Approximate values from a learned model for real and hypothetical materials.

- B4 Ca1 Co4 Mg1 (#123): ML-r2SCAN plasma frequency 2.69 eV
- Al2 Ge1 In2 S1 Sb2 (210) (#5): ML-r²SCAN+rVV10 E_surf 0.68 J m-2